Estimates, from a fitted model

# ML-estimated volume per atom [Å^3]
LiTaGeSe$_{5}$ | 24.1
K$_{3}$Eu$_{2}$S$_{2}$I$_{3}$O$_{10}$ | 20.8
MgAs4O6Cl10 | 23.3
Zn7.25Al0.75Cu5 | 13.49
GdZn0.99Ca0.01H3SeO7 | 10.95
SrPtO$_{3}$ | 12.44
MnPdSi | 14.27
Rb$_{12}$Al$_{4}$In$_{21}$ | 34.9
FeRh2O4 | 11.14
TaAu$_{3}$S$_{2}$F$_{2}$ | 18.62
CaMoF6 | 17.73
HoV$_{4}$HO$_{12}$ | 12.78
Ga$_{2}$Mn$_{3}$Si$_{3}$O$_{12}$ | 10.16
CdNi$_{2}$V$_{2}$O$_{8}$ | 11.61
Ge2H6S | 14.78
HoCu2P2 | 16.05
YbP$_{4}$S$_{8}$ | 23.3
Na$_{2}$H$_{2}$C$_{3}$S$_{2}$Cl$_{6}$O$_{7}$ | 17.85
barium yttrium tantalum chloride Ba2YTaCl6 (P-3m1) | 28.5
CsCd$_{4}$Ga$_{5}$Se$_{12}$ | 27.0
Nb$_{5}$AsB$_{2}$ | 14.27
Rb$_{3}$Nb$_{2}$AsS$_{11}$ | 26.1
MgTlClSeO$_{4}$ (P2$_{1}$/c) | 17.55
Ba6MnC2N7 | 20.4